# Values estimated by a neural network (not first-principles results)

Formula	Method	Interface energy [J/m²]
Zr5Si3 on CdSe(10-10)	ML-DFT-r2SCAN	-0.21